Predictions of a model fitted to DFT for possibly hypothetical materials.

With ML-r2SCAN+U and HSE06, we obtain for Zn3Mn4Si3O12Se (space group #218) a static dielectric constant of 6.8.
With ML-DFT (r2SCAN), we obtain for BaCa4P8 (space group C2/m) a hole mass of 0.83 m_e.